## copper tungsten sulfide (Cu2WS4) (space group I-42m), sulfur self-interstitial
ML-r²SCAN+rVV10 with HSE06 band edges results
remark: further charges may be stable
(0/−) thermodynamic transition level above the valence band edge: 2.26 eV

## trigonal cesium bismuth bromide, iron-on-bismuth substitution
ML-r²SCAN+rVV10 with HSE06 band edges results
remark: further charges may be stable
(0/−) thermodynamic transition level above the valence band edge: 1.71 eV

## Nb2S9 (space group P-1), N on S's site
ML-r²SCAN+rVV10 with HSE06 band edges results
remark: further charges may be stable
(0/−) thermodynamic transition level above the valence band edge: 0.93 eV

## AgAlSeS (space group Cc), Fe on Ag's site
ML-r²SCAN with HSE06 band edges results
remark: further charges may be stable
(0/−) thermodynamic transition level above the valence band edge: 2.88 eV

## LiBr·H2Te (space group Cmcm), missing hydrogen atom
ML-r²SCAN with HSE06 band edges results
remark: further charges may be stable
(0/−) thermodynamic transition level above the valence band edge: 1.32 eV

## CaY2ZrO6 (space group R3), N on O's site
ML-HSE06 hybrid DFT results
remark: further charges may be stable
(0/−) thermodynamic transition level above the valence band edge: 2.35 eV

## BeGeP2 (space group I-42d), V on Ge's site
ML-r²SCAN with HSE06 band edges results
remark: further charges may be stable
(0/−) thermodynamic transition level above the valence band edge: 0.73 eV

## Pt2CuS4 (space group P2/m), bromine-on-sulfur substitution
ML-r²SCAN with HSE06 band edges results
remark: further charges may be stable
(0/−) thermodynamic transition level above the valence band edge: 0.95 eV

## In2AsP (space group P-4m2), magnesium-on-indium substitution
ML-HSE06 hybrid DFT results
remark: further charges may be stable
(0/−) thermodynamic transition level above the valence band edge: 0.02 eV

## Al4Y2Ba6O15 (space group C2), beryllium-on-aluminum substitution
ML-r²SCAN with HSE06 band edges results
remark: further charges may be stable
(0/−) thermodynamic transition level above the valence band edge: 1.29 eV

## germanium(IV) sulfide (GeS2) (space group I4_1/acd), gallium-on-germanium substitution
ML-HSE06 hybrid DFT results
remark: further charges may be stable
(0/−) thermodynamic transition level above the valence band edge: 0.68 eV

## GaIn3As4 (space group P-43m), chromium-on-indium substitution
ML-HSE06 hybrid DFT results
remark: further charges may be stable
(0/−) thermodynamic transition level above the valence band edge: 0.43 eV

## Na2C2 (space group I41/acd), Ti on Na's site
ML-r²SCAN with HSE06 band edges results
remark: further charges may be stable
(0/−) thermodynamic transition level above the valence band edge: 4.26 eV

## C-type dysprosium(III) oxide, chromium-on-dysprosium substitution
ML-HSE06 hybrid DFT results
remark: further charges may be stable; 4f levels left out
(0/−) thermodynamic transition level above the valence band edge: 4.31 eV

## SrS3 (space group Aea2), Cl on S's site
ML-HSE06 hybrid DFT results
remark: further charges may be stable
(0/−) thermodynamic transition level above the valence band edge: 0.25 eV

## YLi2IO6 (space group R3), missing lithium atom
ML-HSE06 hybrid DFT results
remark: further charges may be stable
(0/−) thermodynamic transition level above the valence band edge: 0.83 eV